Machine-learning estimates, not calculations

β-gallia, complex of a Cr interstitial defect and an O monovacancy by surrogate HSE06 hybrid DFT (remark: shallow levels aren't counted) => (5+/4+) defect level below the bottom of the conduction band 3.34 eV
HfZrO4 in Pc, Y on Zr's site next to interstitial O, an ordered alloy by ML-estimated HSE06 hybrid DFT (remark: shallow levels aren't counted) => (1+/1-) defect level below the bottom of the conduction band 4.43 eV